Surrogate-model predictions

We ran ML-estimated r2SCAN+rVV10 on CuInTe2 (110) (I-42d) on top of IrAs3 (110) (Im-3) and found that its work of separation (WoS) is 1.36 J/m².